Neural-network predictions

formula	symmetry	system	theory	remark	result
La₃Cu₃P₄	#220	-	ML-r2SCAN+D4	-	heat of formation -1.06 eV/atom
Ba₂Tc₃As₂N₂	#65	(010) face	ML-r2SCAN	-	electron work function 1.54 eV
LiBe2InTe4	I-4	-	ML-HSE06	-	ε_inf 6.86
KNbO2F2	P21/m	F and O on each other's sites, charge: 0	ML-r2SCAN	-	energy required to interchange two atoms on nearby lattice sites 0.76 eV
CdFeS6O20	C2/m	-	ML-r2SCAN	-	predicted E_gap 0.98 eV
β-(Al₀.₇₅Ga₀.₂₅)₂O₃–β-AlIn₀.₅Ga₀.₅O₃ heterointerface, pseudomorphic on β-Al₀.₅In₀.₅GaO₃(010)	-	-	an ML model of a dielectric-dependent hybrid+SOC	this method failed a lab check	conduction band lineup (β-AlIn₀.₅Ga₀.₅O₃ measured from β-Al₁.₅Ga₀.₅O₃) -1.22 eV
ScMgFeBe	#6	-	ML-r2SCAN	-	compression modulus 65 GPa
interface between La(111) and LaAlO₃(101̄4) (rhombohedral perovskite type)	-	-	ML-r2SCAN+rVV10 with HSE06 band edges	-	electron barrier height 0.87 eV
Sc₃Si₂	#127	(001) face	ML-r2SCAN	-	γ_surf 1.60 J m⁻²
Si–Si₀.₁₂₅Ge₀.₇₈₁₂₅Sn₀.₀₉₃₇₅ heterointerface, pseudomorphic on Al₀.₄₃₇₅Ga₀.₅₆₂₅As(110)	-	-	ML-HSE06+SOC	this method failed a lab check	valence band lineup (Si measured from Si₀.₁₂₅Ge₀.₇₈₁₂₅Sn₀.₀₉₃₇₅) -0.70 eV
C8H6Br2Cu2Te4	P21/c	-	ML-r2SCAN+rVV10	-	CBM effective mass 1.92 m₀
Cd₃MgS₄	#68	-	ML-r2SCAN, averaged at 300 K, over all directions	-	average effective mass of holes 1.05 m₀
orthorhombic BaCu₂Se₂	-	hydrogen in an interstitial position	ML-DD-RSH-CAM	further charges may be stable	trap level E_t − E_v (+1/0) 0.63 eV
Ba4Pb3O10	I4/mmm	-	ML-HSE06 with spin-orbit coupling where it matters, over all directions	-	CBM effective mass 0.28 m₀
GeAs₂S₅	#12	temperature: 300	ML-r2SCAN	-	κ_L (avg., isotopically pure, 300 K, r2SCAN-BTE) 1.76 W/(m K)
amorphous Si75Al12Zn10La3 oxide	-	-	ML-r2SCAN	a learned potential made the glass	zero-frequency dielectric constant 5.20